# Surrogate-model predictions for possibly hypothetical materials

Be(0001) on SiO2(111) (α-cristobalite structure)
functional: ML-r²SCAN+rVV10
remark: this method failed a lab check
work of separation: 0.5 J/m²

MgAl2S4 (Pnma), Zn on Mg's site
functional: ML-r²SCAN with HSE06 band edges
remark: further charges may be stable
transition level above valence band (+1/0): 0.3 eV

SeS₂ (selenium disulphide) (Cmcm, no. 63)
functional: ML-r²SCAN+rVV10
electron effective mass: 0.4 m_e

Mn₆RuRh (P4/mmm, no. 123), (201)-oriented surface
functional: ML-r2SCAN meta-GGA
work function: 4.3 eV